IrPt$_2$Ga$_6$ (P$\bar{3}$m1) by ML-r²SCAN => v$_F$,rms 9.4 ×10⁵ m/s
MgV$_2$In$_3$Hg$_8$Au$_6$ (I4/mcm) by ML-r²SCAN => v$_F$,rms 5.05 ×10⁵ m/s
Sc$_2$Ti$_{32}$Mo$_6$N$_{39}$ (P4/mmm) by ML-r²SCAN => v$_F$,rms 4.81 ×10⁵ m/s
Cl2Mn3ZnAl4 (I-4m2) by ML-r²SCAN => v$_F$,rms 3.71 ×10⁵ m/s
SrY$_5$S$_6$ (C2/m) by ML-r2SCAN+rVV10 => v$_F$,rms 7.34 ×10⁵ m/s
ZrCa2H4 (R32) by ML-r²SCAN => v$_F$,rms 2.37 ×10⁵ m/s
In3Ga8 (Immm) by ML-r²SCAN => v$_F$,rms 9.9 ×10⁵ m/s
Zr$_{16}$Nb$_6$Al$_9$Ge$_3$Mo$_2$C$_{12}$ (C2/c) by ML-r²SCAN => v$_F$,rms 2.84 ×10⁵ m/s
LiYTe$_5$ (Cmcm) by ML-r²SCAN => v$_F$,rms 12.0 ×10⁵ m/s
Pt5Ga2Al (Pbam) by ML-r²SCAN => v$_F$,rms 4.96 ×10⁵ m/s
Sr$_2$MnNi$_3$P$_4$ (P$\bar{4}$m2) by ML-r²SCAN => v$_F$,rms 3.99 ×10⁵ m/s
AuRhSb (Pnma) by ML-r²SCAN => v$_F$,rms 5.54 ×10⁵ m/s
La$_{12}$Si$_3$Bi$_3$Ir$_{10}$ (P$\bar{3}$1m) by ML-r²SCAN => v$_F$,rms 2.76 ×10⁵ m/s
Y5ZnO4 (P21/m) by ML-r2SCAN+rVV10 => v$_F$,rms 3.59 ×10⁵ m/s
Y$_2$Ta$_2$SiHgIr$_3$ (P4/mmm) by ML-r²SCAN => v$_F$,rms 3.23 ×10⁵ m/s
BaV$_3$Se$_3$ (P6$_3$/m) by ML-r²SCAN => v$_F$,rms 2.25 ×10⁵ m/s